Within ML-DFT (r2SCAN), Ta2Ni2Fe [P4/mbm] is found to have an elastic constant C12 of 163 GPa.

Sr3ZnHg2Te4Se2 [R-3m] was studied in ML-r²SCAN+rVV10, where its elastic constant C12 equals 30 GPa.

Within ML-DFT (r2SCAN), CaPdSi [P-62m] is found to have an elastic constant C12 of 51 GPa.

Sr6Ca6Al3Ag7Au2 [Cmc21] was studied in ML-DFT (r2SCAN), where its elastic constant C12 equals 27 GPa.

Within ML-DFT (r2SCAN), V2PtAuN [F-43m] is found to have an elastic constant C12 of 149 GPa.

Within ML-DFT (r2SCAN), K3GeMo9Se17 [P63/mcm] is found to have an elastic constant C12 of 26 GPa.

Within ML-DFT (r2SCAN), Pr2CrC2 [P42/mnm] is found to have an elastic constant C12 of 66 GPa.

Ca3Pd2Zn9 [Immm] was studied in ML-DFT (r2SCAN), where its elastic constant C12 equals 51 GPa.

RbNa2BO3 [Pmmn] was studied in ML-DFT (r2SCAN), where its elastic constant C12 equals 30 GPa.

Nb3Rh [Pm-3n] was studied in ML-DFT (r2SCAN), where its elastic constant C12 equals 114 GPa.

RaMg2Sb2 [P-3m1] was studied in ML-DFT (r2SCAN), where its elastic constant C12 equals 21 GPa.

Within ML-DFT (r2SCAN), Mn3Te20Mo3P6W6 [I4/mmm] is found to have an elastic constant C12 of 33 GPa.

Within ML-DFT (r2SCAN), Ti2Nb2C3 [C2/m] is found to have an elastic constant C12 of 126 GPa.

Within ML-DFT (r2SCAN), V2Co2La [I422] is found to have an elastic constant C12 of 85 GPa.

MoSr2Ag [P4/mmm] was studied in ML-DFT (r2SCAN), where its elastic constant C12 equals 24 GPa.

Within ML-DFT (r2SCAN), Yb4ZrTaGe2 [P4/mmm] is found to have an elastic constant C12 of 41 GPa.

Within ML-r²SCAN+rVV10, GaSb7Te12 [R-3c] is found to have an elastic constant C12 of 21 GPa.

CaAg2In3 [P6/mmm] was studied in ML-DFT (r2SCAN), where its elastic constant C12 equals 41 GPa.

Within ML-DFT (r2SCAN), Ni3Ir [Imm2] is found to have an elastic constant C12 of 168 GPa.

Sr2HgGe2O7 [P-421m] was studied in ML-r²SCAN and HSE06, where its elastic constant C12 equals 69 GPa.

Mn3Mo8 [C2/m] was studied in ML-DFT (r2SCAN), where its elastic constant C12 equals 131 GPa.

Within ML-DFT (r2SCAN), Mg2AlCr3S8 [R-3m] is found to have an elastic constant C12 of 61 GPa.

Ca2HoTaO6 [Fm-3m] was studied in ML-DFT (r2SCAN), where its elastic constant C12 equals 76 GPa.

Ca7Si2NbN9 [P21/m] was studied in ML-DFT (r2SCAN), where its elastic constant C12 equals 62 GPa.

Within ML-DFT (r2SCAN), Ho5In3Al [P63/mcm] is found to have an elastic constant C12 of 41 GPa.

OsN4O4Cl2 [C2/c] was studied in ML-r²SCAN+rVV10, where its elastic constant C12 equals 7 GPa.

Within ML-r²SCAN+rVV10, RhAlS2 [P-4m2] is found to have an elastic constant C12 of 62 GPa.

Within ML-DFT (r2SCAN), Ca3Ag4Al7 [C2/m] is found to have an elastic constant C12 of 45 GPa.

La5As2S2 [Cmce] was studied in ML-DFT (r2SCAN), where its elastic constant C12 equals 42 GPa.

Within ML-DFT (r2SCAN), MnFe4AsN3 [P-3m1] is found to have an elastic constant C12 of 82 GPa.

Sn2Ge6TeN6 [C2/m] was studied in ML-r²SCAN+rVV10, where its elastic constant C12 equals 29 GPa.

Within ML-DFT (r2SCAN), SnNb5Se8 [C2/m] is found to have an elastic constant C12 of 43 GPa.